RbInCl2F2 in P4/mmm
functional: ML-r²SCAN+rVV10
formation energy per atom: -2.40 eV/atom

a-DyNbO4/single-layer WS2 heterojunction
functional: ML-r²SCAN with hybrid band edges
remark: a learned potential made the glass; this method failed a lab check; 4f levels left out
ΔEc (DyNbO4 minus WS2): 1.22 eV

DyRh6Zn6 in P6/mmm
functional: ML-DFT (r2SCAN)
formation energy per atom: -0.46 eV/atom

(111)-oriented V2Pt surface in I4/m
functional: ML-DFT (r2SCAN)
work function Φ: 4.10 eV

Hf0.56Al0.27La0.12Zr0.05O1.81 glass
functional: ML-r²SCAN with HSE06's shift
remark: a learned potential made the glass; this method failed a lab check
predicted optical band gap (Tauc): 5.59 eV

Mo4Ga20Se in I4/m
functional: ML-DFT (r2SCAN)
formation energy per atom: -0.11 eV/atom

amorphous Ga27Se73
functional: an ML model of a learned potential
specific mass: 4.43 g cm⁻³

Cu5Cs3S4 in P1
functional: ML-DFT (r2SCAN)
r2SCAN-calculated ε_inf: 4.57